C5H9N2RbO6 in No. 2 | ML-r²SCAN+rVV10 | elastic constant (C44) 8.6 GPa
MgNi2Zn3 in No. 191 | ML-DFT-r2SCAN | lowest plasma frequency 4.31 eV
KFe3P3O8F6 in No. 15 | ML-r²SCAN+U shifted to the HSE06 gap | Abbe number 65
Y4NbZn in No. 216 | ML-DFT-r2SCAN | reflectance (650 nm) 56.3 %